amorphous Cu36Si26In25Zn13 oxide was studied in ML-r2SCAN+rVV10 (remark: a learned potential made the glass), where its Young's modulus E equals 84 GPa. Within ML-r2SCAN+rVV10, glassy Zr$_{27.6}$Al$_{5.2}$Ga$_{1.7}$O$_{65.5}$ (remark: a learned potential made the glass) is found to have a Young's modulus E of 141 GPa. Within ML-r2SCAN, amorphous Fe66N31Al3 (remark: a learned potential made the glass; the modulus is about 15% above a fully relaxed glass's) is found to have a Young's modulus E of 152 GPa. Within ML-r2SCAN+rVV10, glassy Si:H (80 at.% Si and 20 at.% H, 2.096 g/cc) (remark: a learned potential made the glass) is found to have a Young's modulus E of 87 GPa. Within ML-r2SCAN+rVV10, amorphous Sn54La42Si4 oxide (remark: a learned potential made the glass) is found to have a Young's modulus E of 97 GPa. Within ML-r2SCAN+rVV10, glassy Si$_{17.4}$Zn$_{15}$Al$_{7.1}$O$_{60.5}$ (remark: a learned potential made the glass) is found to have a Young's modulus E of 80 GPa. amorphous Si44Zr25Al22Ti9 oxide was studied in ML-r2SCAN+rVV10 (remark: a learned potential made the glass), where its Young's modulus E equals 90 GPa. Within ML-r2SCAN+rVV10, glassy TaSbSe (atomic ratio Ta:Sb:Se = 23:47:30) (remark: a learned potential made the glass) is found to have a Young's modulus E of 41.1 GPa.